- Ru8Co8Sc7Hf (space group Cmcm): ML-r²SCAN plasma frequency ωp 3.14 eV
- amorphous Ge-Se-Sb (40 at.% Se and 18 at.% Sb, balance Ge): ML-r2SCAN+rVV10 (remark: a learned potential made the glass) elastic modulus 33.1 GPa
- (3 1 -1) AlMnSr2S5 surface (space group P1): ML-r2SCAN+rVV10 surface energy per unit area 0.67 J/m2
- silver(I) phosphate (space group Cmcm): ML-r²SCAN (remark: without LO-TO splitting) highest optical phonon frequency at Γ 1031 cm⁻¹
- barium monoaluminate (space group P21): ML-r²SCAN ΔHf -3.33 eV/atom
- monolayer Sb2Te3 on Pd(110): ML-r2SCAN+rVV10 with HSE06 band edges (remark: this method failed a lab check) φBn 0.07 eV
- Tc2Zn3MgP4O18 (space group P-1): ML-r²SCAN shear modulus μ 55 GPa
- Rh7CrMn5Mg (space group P4/mmm): ML-r²SCAN plasma frequency ωp 3.67 eV
- Sr2TeS (space group I-42d), temperature: 300: ML-r²SCAN isotope-pure κph at room temperature, averaged over directions (BTE, r2SCAN) 1.60 W/m·K
- MgCu4In (space group F-43m), (100) surface: ML-r²SCAN surface energy per unit area 1.36 J/m2
- Mg2BaSb2 (space group P-3m1), lithium at the magnesium position, in the growth that favours it most: ML-r2SCAN+rVV10 with HSE06 band edges (remark: further charges may be stable) defect formation enthalpy with the Fermi energy at midgap 0.17 eV
- film of TaAl3 on InAs(001): ML-r2SCAN with HSE06 band edges (remark: this method failed a lab check) φBn -0.48 eV
- interface of InAs1−xPx (x = 0.125) with GaAs1−xSbx (x = 0.375) on In0.375Al0.625As(001): ML-HSE06 + SOC (remark: this method failed a lab check) valence band offset Ev(InAs0.875P0.125) − Ev(GaAs0.625Sb0.375) -0.21 eV
- Ge2VCo3 (space group P4/mmm): ML-r²SCAN estimated band-gap energy 0.00 eV
- Ti2Mn2Fe2Sn3Au8 (space group I4/mmm), (411) surface: ML-r²SCAN surface energy per unit area 0.98 J/m2
- amorphous Ge-Y-O (cation ratio Ge:Y = 82:18): ML-r²SCAN (remark: a learned potential made the glass) energy of formation -2.34 eV/atom